Values estimated by a neural network for known or invented materials (not simulated directly)

With ML-DFT-r2SCAN, we obtain for monoclinic Ca₇Si₂Se₃O₈ (P2₁/c) a predicted electronic band gap of 3.57 eV.